Machine-learning estimates, not calculations

surrogate HSE06 gives boron in place of one hafnium atom next to substitutional titanium on the hafnium sublattice in HfZrO4 (Pc) (an ordered alloy) (remark: shallow levels aren't counted) a E(-3/-4) − E_VBM of 5.48 eV. ML-HSE06 predicts that Se on Ge's site next to Si on Ge's site in germanium has a defect-pair binding energy for Se_Ge(+2) + Si_Ge(0) + 2 e⁻ → Se_Ge–Si_Ge(0) of 0 eV. estimated HSE06 gives the In_Ti-W_Ti pair in tetragonal SrTiO3 (remark: shallow levels aren't counted) an energy of the +1/0 transition below the conduction band bottom of 0.38 eV. estimated HSE06 predicts that the Sc_Ga-Mn_i pair in wurtzite GaN has a fixed-charge binding energy (q = +2) of 0.31 eV. ML-HSE06 predicts that the +1 state of the Ni interstitial in bixbyite In2O3 has a kinetic barrier to long-range diffusion of 0.63 eV. ML-predicted HSE06 gives the P_In-Fe_i complex in crystalline InGaZnO4, with Ga and Zn ordered in rows (remark: shallow levels aren't counted) a ε(+3/+2) − E_V of 1.93 eV. ML-predicted HSE06 gives Ni at an interstitial site as a nearest neighbour of Au substituting for Si in zinc-blende SiGe (an ordered alloy) (remark: shallow levels aren't counted) a ε(0/-1) referenced to the valence band edge of 0.38 eV. estimated r2SCAN predicts that mobile interstitial B in charge state +1 in Y2O3 (Ia-3) (bixbyite) has a diffusion barrier of 1.44 eV.